Estimates, from a fitted model

# ML-estimated band gap energy [eV]; ML-estimated characteristic Debye temperature [K]
Ba₂CaN₂ | 1.4, 217
Sr3CoMnO6 [C2/c] | 1.7, 419
Lu2O2(SO4) | 7.1, 378
Al₀.₇B₀.₃N | 5.9, 1017
Na₃Sb₀.₀₅As₀.₉₅ | 1.0, 294
ZnDyCsO₃ | 4.4, 301
RhAsS | 1.3, 430
In₀.₃P₀.₅Ga₀.₅As₀.₇ | 1.1, 291
IrCoCa₂O₆ [No. 14] | 0.40, 412
WCl2O | 1.7, 205
KGaSnSe4 | 2.1, 165
Hg₀.₉Ba₀.₁Cr₂O₄ | 2.1, 347
ZrCaNaF₇ | 8.8, 377
AgAlSiSe4 | 2.9, 227
Sr6Gd2Ti4O17 | 3.7, 483
SnBa₇P₄Br₆ | 1.5, 183
Ba3BP0.95V0.05O3 | 1.9, 267
Ga₂MgNaSb₂As | 0.72, 215
Mg2.4Ba0.6PN | 1.7, 469
OC₂S₂N₂ | 3.0, 204
As₀.₁P₀.₉ | 0.39, 303
Ag₃SI₀.₃₅Br₀.₆₅ | 1.0, 141
NdSe₀.₀₇S₁.₉₃ | 2.2, 306
CsFeI₄O₁₂ | 2.4, 224